Estimated by a model fitted to DFT

{"compound": "Fd-3m LuRh2(111) on P6/mmm YCu5(0001)", "method": "ML-estimated r2SCAN+rVV10", "ideal work of separation [J m⁻²]": 4.43}